Approximate values from a learned model for materials that may not exist

Task: estimate the ML-r2SCAN+rVV10 with HSE06 band edges result for the fcc Cu(111)/B3 BeTe(100) interface (remark: this method failed a lab check).
Answer: n-type Schottky barrier 1.73 eV

Task: estimate the ML-DFT-HSE06 result for Fe_{Mg} in Mg₂HgCdS₄ (space group I4̄2m) (remark: further charges may be stable).
Answer: trap level Et − Ev (+/0) 0.99 eV

Task: estimate the ML-r2SCAN+rVV10 with HSE06 band edges result for WSe₂ monolayer/Cu(110) (remark: this method failed a lab check).
Answer: n-type Schottky barrier 0.63 eV

Task: estimate the ML-DFT-r2SCAN result for CaRh on amorphous Al2O3 (remark: a learned potential made the glass; this method failed a lab check).
Answer: metal gate effective work function 3.33 eV

Q: What does ML-r2SCAN+U give for Ni₃OF₅ (011) (space group Amm2)?
A: The surface energy is 0.82 J m-2.

Task: estimate the ML-r2SCAN with hybrid band edges result for the SiGe–a-Si₀.₉Lu₀.₁O₁.₉₅ interface (remark: a learned potential made the glass; this method failed a lab check).
Answer: electron barrier height 3.38 eV

Q: What does ML-r2SCAN+rVV10 give for Ge₁₇Te₂ (space group P2₁)?
A: The elastic shear modulus is 39.7 GPa.

Task: estimate the ML-DFT-HSE06 result for ZnW₆O₁₂ (space group R3̄).
Answer: optical dielectric constant 6.06